Surrogate-model predictions

formula & method & remark & ideal work of separation [J/m²] \\
\hline
orthorhombic IrGe (011) on a tetragonal Ga$_{2}$Te$_{5}$ (100) substrate & surrogate r²SCAN+rVV10 & this method failed a lab check: work of separation & 0.8 \\
tetragonal Sn (100) on a cubic BaF$_{2}$ (110) substrate & surrogate r²SCAN+rVV10 & this method failed a lab check: work of separation & 0.3 \\
P63/mmc Re(10-10) on Cmmm Ta5B6(010) & surrogate r²SCAN+rVV10 & - & 6.5 \\
tetragonal Ta$_{2}$Se (001) on a tetragonal BaS$_{3}$ (100) substrate & surrogate r²SCAN+rVV10 & this method failed a lab check: work of separation & 0.4 \\